| crystal | symmetry | functional | static εr |
|---|---|---|---|
| Na₃BiO₃ | I-43m | ML-r2SCAN | 6.7 |
| SrSc₂SiO₆ | Pnma | ML-r2SCAN | 13.5 |
| Sr₂CdAs₂ | Cccm | ML-r2SCAN and r2SCAN+rVV10 | 17.1 |
| Ti₂Fe₃As₂ | R3m | ML-r2SCAN+rVV10 | 52.9 |
| Ba₃ZnNbAsO₉ | P6₃mc | ML-r2SCANh | 22.4 |
| AcHf4Al3O14 | Fd-3m | ML-HSE06 | 22.2 |
| Be₃BPON₄ | P2₁ | ML-r2SCAN | 8.1 |
| SrSmInSeS3 | Pnma | ML-r2SCAN and r2SCAN+rVV10 | 16.0 |
| AgCr(MoO₄)₂ | C2/m | ML-r2SCAN+U and HSE06 | 8.6 |
| SrNiSb₄O₁₂ | P-1 | ML-r2SCAN+U, with HSE06's ε∞ | 10.4 |
| Sr(OH)Br·2H2O | P4/nmm | ML-r2SCAN and r2SCAN+rVV10 | 6.7 |
| Cu₃FeRh₄O₉ | R-3 | ML-r2SCAN+U and HSE06 | 12.0 |
| Ag₂CO₃ | P-1 | ML-r2SCAN | 9.3 |
| LiMgPO4 | Cmcm | ML-r2SCAN+U and HSE06 | 7.8 |
| SrCa2Al6C6 | P-31m | ML-r2SCAN | 20.0 |
| Ba2ZnAs2 | Cmc21 | ML-r2SCAN | 19.4 |
| SrAl₂TiO₆ | R-3 | ML-r2SCAN | 13.7 |
| BaY₂O₄ | Pnma | ML-r2SCAN | 18.0 |
| Zn₂YInSe₅ | Cmc2₁ | ML-r2SCAN+rVV10 | 13.8 |
| SrZn₃O₄ | P2₁ | ML-r2SCANh | 10.5 |
| Na₂Np₂O₇ | P2₁/c | ML-PBEsol+U | 13.0 |
| Gd₄MgMn₂Mo₅O₂₀ | R-3 | ML-r2SCAN+rVV10 and HSE06 | 24.4 |
| Mg₅V₃O₈ | Cmcm | ML-r2SCAN+U and HSE06 | 9.6 |
| ZnNiSnO(PO4)2 | Pnma | ML-r2SCAN+U and HSE06 | 8.0 |